Estimated by a model fitted to DFT

With estimated r2SCAN+rVV10, we obtain for cubic Ca3BiN(100) covered by TiSi2(010) (Cmcm) (remark: this method failed a lab check: work of separation) an interface separation energy of 1.8 J/m2.

With estimated r2SCAN+rVV10, we obtain for paraelectric BaAl2O4(0001) covered by hexagonal Cr2AlC(0001) (remark: this method failed a lab check: work of separation) an interface separation energy of 1.9 J/m2.

With estimated r2SCAN+rVV10, we obtain for Os(0001) deposited on X2 oxyorthosilicate-structured Y2SiO5(001) (remark: this method failed a lab check: a work of adhesion's change between two substrates) a work of interfacial separation per unit area of 1.1 J/m2.

With estimated r2SCAN+rVV10, we obtain for rhombohedral CrBr3(0001) covered by cubic ZrC(100) (remark: this method failed a lab check: work of separation) an interface separation energy of 0.5 J/m2.

Calculations on Pnma Ru2Si(010) on R3c BiAlO3(11-20) with estimated r2SCAN+rVV10 (remark: this method failed a lab check: work of separation) yield an interface separation energy of 2.4 J/m2.

Calculations on Pm-3m ScPt3(111) on P-6m2 MoP(0001) with estimated r2SCAN+rVV10 yield an interface separation energy of 4.6 J/m2.

With estimated r2SCAN+rVV10, we obtain for tetragonal Sr2TiO4(001) covered by cubic CoSi2(111) (remark: this method failed a lab check: work of separation) an interface separation energy of 1.1 J/m2.

Calculations on hexagonal PdTe(10-10) covered by fluorite-type PrH2(111) with estimated r2SCAN+rVV10 yield an interface separation energy of 1.4 J/m2.

Calculations on hexagonal La(0001) covered by hexagonal Ta5N6(0001) with estimated r2SCAN+rVV10 yield an interface separation energy of 2.5 J/m2.

Calculations on tetragonal CuInS2(101) covered by pyrite-type PtAs2(110) with estimated r2SCAN+rVV10 yield an interface separation energy of 1 J/m2.

With estimated r2SCAN+rVV10, we obtain for cubic CsBr(110) covered by monoclinic TaSe3(10-1) (remark: this method failed a lab check: work of separation) an interface separation energy of 0.2 J/m2.

With estimated r2SCAN+rVV10, we obtain for cubic Ti2C(100) covered by monoclinic CuAl(001) an interface separation energy of 3 J/m2.

With estimated r2SCAN+rVV10, we obtain for orthorhombic BaZnF4(010) covered by fcc Pb(110) (remark: this method failed a lab check: work of separation) an interface separation energy of 0.3 J/m2.

Calculations on rock-salt ThSe(100) covered by ε-Cu15Si4(100) with estimated r2SCAN+rVV10 yield an interface separation energy of 2.1 J/m2.

With estimated r2SCAN+rVV10, we obtain for Pb(001) deposited on lithiophosphate-structured Li3PO4(010) (remark: this method failed a lab check: a work of adhesion's change between two substrates) a work of interfacial separation per unit area of 0.3 J/m2.

With estimated r2SCAN+rVV10, we obtain for Pm-3m MgPd(110) on Pmmn Cu3Sn(001) an interface separation energy of 2.2 J/m2.

With estimated r2SCAN+rVV10, we obtain for orthorhombic MoO3(100) covered by cubic TbHg(111) (remark: this method failed a lab check: work of separation) an interface separation energy of 3.7 J/m2.

With estimated r2SCAN+rVV10, we obtain for Ag(111) deposited on β-NaFeO2-structured LiGaO2(010) (remark: this method failed a lab check: a work of adhesion's change between two substrates) a work of interfacial separation per unit area of 0.9 J/m2.

With estimated r2SCAN+rVV10, we obtain for orthorhombic BaBr2(001) covered by bcc Mo(110) (remark: this method failed a lab check: work of separation) an interface separation energy of 0.8 J/m2.

Calculations on pyrochlore Bi2Ir2O7(110) covered by tetragonal ZrSiSe(001) with estimated r2SCAN+rVV10 yield an interface separation energy of 1.2 J/m2.

With estimated r2SCAN+rVV10, we obtain for AgMg(110) deposited on rock salt-structured VC(110) (remark: this method has passed no lab check, and failed one on pairs that react) a work of interfacial separation per unit area of 2.9 J/m2.

Calculations on bcc W(100) covered by Cu3Au-type PaIr3(110) with estimated r2SCAN+rVV10 yield an interface separation energy of 5.7 J/m2.

Calculations on Im-3m W(100) on P4/mmm FeNi(100) with estimated r2SCAN+rVV10 yield an interface separation energy of 5.1 J/m2.

With estimated r2SCAN+rVV10, we obtain for hcp Os(0001) covered by cubic Cu3Au(100) an interface separation energy of 4.3 J/m2.

Calculations on ε-GaSe(0001) covered by monoclinic ZrTe3(001) with estimated r2SCAN+rVV10 (remark: this method failed a lab check: work of separation) yield an interface separation energy of 0.2 J/m2.

Calculations on hexagonal Zr5Si3(10-10) covered by hexagonal Zr5Ge3(10-10) with estimated r2SCAN+rVV10 yield an interface separation energy of 4.7 J/m2.

Calculations on P4/mmm MnAl(001) on I-42d ZnSnP2(110) with estimated r2SCAN+rVV10 (remark: this method failed a lab check: work of separation) yield an interface separation energy of 2.3 J/m2.

With estimated r2SCAN+rVV10, we obtain for trigonal PtSe2(0001) covered by hexagonal Nb2AlC(0001) an interface separation energy of 2.6 J/m2.

With estimated r2SCAN+rVV10, we obtain for cubic MnS(100) covered by monoclinic Cu2GeS3(010) an interface separation energy of 0.7 J/m2.

With estimated r2SCAN+rVV10, we obtain for Fm-3m TiN(100) on Pnma Ir2Si(001) an interface separation energy of 2.3 J/m2.

With estimated r2SCAN+rVV10, we obtain for rhombohedral Ni3Se2(01-12) covered by NaTl-type LiGa(110) an interface separation energy of 1.7 J/m2.

Calculations on fcc Co(111) covered by hexagonal PdTe(0001) with estimated r2SCAN+rVV10 yield an interface separation energy of 2.3 J/m2.